1. NiIr in Cmm2: ML-r²SCAN ΔHf 0.05 eV per atom
2. K3N11 in Pbcn: ML-HSE06 estimated band gap 5.48 eV